Estimates from a network trained on simulations for real and hypothetical materials (not first-principles results):

1. Cs<sub>2</sub>Ca<sub>9</sub>GeP<sub>8</sub> (space group P222<sub>1</sub>): ML-r²SCAN predicted energy gap 1.10 eV
2. As<sub>2</sub>Te<sub>2</sub>S (space group R-3m), substitutional Zn impurity at the Te site (Zn<sub>Te</sub>): ML-HSE06 (remark: further charges may be stable) acceptor ionization energy (0/-) 0.31 eV
3. Ba(N<sub>3</sub>)<sub>2</sub> (space group P2<sub>1</sub>/m), interstitial H (H<sub>i</sub>): ML-r²SCAN with HSE06 band edges (remark: further charges may be stable) (+/0) defect level above the top of the valence band 2.32 eV
4. Cr<sub>3</sub>FeAl<sub>2</sub> (space group P4mm): ML-r²SCAN unscreened plasma frequency 1.95 eV